Estimates for ideal, clean interfaces

Crystal	Functional	Remark	Work of separation [J/m²]
Hf2S(0001) [P6_3/mmc]/Au(100) [Fm-3m] interface	ML-estimated r2SCAN+rVV10	-	4.4
InP(100) [F-43m]/RbO(001) [Immm] interface	ML-estimated r2SCAN+rVV10	-	0.3
Pm-3m NiAl(110) on Pbam Ti9Se2(100)	ML-estimated r2SCAN+rVV10	-	3.5
Cr(100) [Im-3m]/LiTl(100) [Pm-3m] interface	ML-estimated r2SCAN+rVV10	-	2.1
YGa2(10-11) [P6/mmm]/InGaN2(010) [Pmc2_1] [wurtzite (10-10)] interface	ML-estimated r2SCAN+rVV10	this method failed a lab check: work of separation	2
NiO(100) [Fm-3m]/PbBrF(001) [P4/nmm] interface	ML-estimated r2SCAN+rVV10	-	0.5
TiSb2(101) [I4/mcm]/Ba2ZrO4(110) [I4/mmm] interface	ML-estimated r2SCAN+rVV10	this method failed a lab check: work of separation	1.2
TiSi(001) [Pnma]/Ba2TiO4(001) [P2_1/c] interface	ML-estimated r2SCAN+rVV10	this method failed a lab check: work of separation	1.1
YGe(111) [Cmcm]/NdTe(100) [Fm-3m] interface	ML-estimated r2SCAN+rVV10	-	1.2
Pt(111) [Fm-3m]/MgCu2(110) [Fd-3m] interface	ML-estimated r2SCAN+rVV10	-	3.9
HoHg(100) [Pm-3m]/Bi2Ru2O7(111) [Fd-3m] interface	ML-estimated r2SCAN+rVV10	-	5
HfB12(100) [Fm-3m]/Ti2O3(01-12) [R-3c] interface	ML-estimated r2SCAN+rVV10	-	2.8
ZrTe5(010) [Cmcm]/PtIn2(111) [Fm-3m] interface	ML-estimated r2SCAN+rVV10	-	0.5
Cu3Al(001) [Pmmn]/Li2S(111) [Fm-3m] interface	ML-estimated r2SCAN+rVV10	this method failed a lab check: work of separation	0.7
CaAg(010) [Cmcm]/SnO2(101) [P4_2/mnm] interface	ML-estimated r2SCAN+rVV10	this method failed a lab check: work of separation	2.9
BaSnO3(110) [Pm-3m]/InGaO3(0001) [P6_3/mmc] interface	ML-estimated r2SCAN+rVV10	-	1.9
Pd(001) on top of LiTaO3(10−10) (lithium niobate structure)	ML-estimated r2SCAN+rVV10	this method failed a lab check: a work of adhesion's change between two substrates	1.1
Nb(100) [Im-3m]/LaS(100) [Fm-3m] interface	ML-estimated r2SCAN+rVV10	-	1.9
Zr2Ni(211) [I4/mcm]/Ag(111) [Fm-3m] interface	ML-estimated r2SCAN+rVV10	-	2.7
LiTl(110) [Pm-3m]/PrPt2(110) [Fd-3m] interface	ML-estimated r2SCAN+rVV10	-	2.1
Pm-3m LaCd(110) on Pm-3m CuAu3(111)	ML-estimated r2SCAN+rVV10	-	2.5
CaAg(001) [Cmcm]/TiRe(100) [Pm-3m] interface	ML-estimated r2SCAN+rVV10	-	2.7
Pt(111) on Li3PO4(010) (lithiophosphate structure)	ML-estimated r2SCAN+rVV10	this method failed a lab check: a work of adhesion's change between two substrates	0.8
Cs(100) [Im-3m]/Cu2GeTe3(010) [Imm2] interface	ML-estimated r2SCAN+rVV10	-	1.4
Be(0001) on top of TaN(110) (rock salt structure)	ML-estimated r2SCAN+rVV10	this method has passed no lab check, and failed one on pairs that react	3.2
Fm-3m Ca(110) on C2/m NbAs2(001)	ML-estimated r2SCAN+rVV10	-	3.4
ThN(100) [Fm-3m]/Fe2B(211) [I4/mcm] interface	ML-estimated r2SCAN+rVV10	-	2.8
PdCoO2(0001) [R-3m]/Ba4As2O(001) [I4/mmm] interface	ML-estimated r2SCAN+rVV10	this method failed a lab check: work of separation	2.3
La(111) on top of Si3N4(0001) (β-silicon nitride structure)	ML-estimated r2SCAN+rVV10	this method failed its lab check	2.8
Pm-3m SrTl(100) on P63/mmc Pt2Si3(0001)	ML-estimated r2SCAN+rVV10	-	2.1
Cu3Au(111) on top of Ti-ended CaTiO3(010) (orthorhombic perovskite structure)	ML-estimated r2SCAN+rVV10	this method failed a lab check: a work of adhesion's change between two substrates	1
NdGa2(0001) [P6/mmm]/LaPt2(111) [Fd-3m] interface	ML-estimated r2SCAN+rVV10	-	2.7